Calculated results with some random noise added

When the first-neighbour pair formed by the F_O substitutional defect and an empty O lattice site in monoclinic HfO2 is calculated with approximate HSE06, the binding energy of the -2 complex is 0.83 eV.

When an oxygen interstitial beside silicon in place of one aluminum atom in α-Al2O3 is calculated with approximate HSE06, the binding energy of the +2 complex is -0.16 eV.